Machine-learning estimates, not calculations

SnO2, Pt_i in the +4 charge state, rutile
functional: estimated HSE06
energy barrier for diffusion (excluding formation): 1.74 eV

HfO2 (space group P21/c), As hopping via vacancies, monoclinic, on O's site, paired with a vacancy of O, charge -1
functional: ML-r2SCAN
migration barrier: 3.25 eV

Hf0.5Zr0.5O2 in hafnia's polar orthorhombic form, with Hf and Zr in alternate (001) planes, substitutional yttrium on the zirconium sublattice beside cadmium in place of one zirconium atom
functional: surrogate HSE06
remark: shallow levels aren't counted
location of ε(-1/-3) above the valence band edge: 1.38 eV

rutile TiO2 (space group P42/mnm), Cl on O's site next to Ga on Ti's site
functional: ML-estimated HSE06
neutral complex dissociation energy: 3.48 eV

cubic ZnS, Sb on Zn's site next to interstitial Na
functional: ML-HSE06
pair binding energy for a Fermi level at the conduction band's bottom: 0.75 eV

α-Al2O3, As interstitial with charge +3
functional: ML-r2SCAN
rate-limiting migration barrier: 3.07 eV

wurtzite GaN, nearest-neighbour pair of Y occupying one Ga site and C occupying one N site
functional: ML-predicted HSE06
binding energy (attraction positive) for C_N(-1) + Y_Ga(0) → C_N–Y_Ga(-1): -0.43 eV

zinc-blende AlAs, interstitial Be atom in charge state +2
functional: surrogate r2SCAN
diffusion barrier: 0.53 eV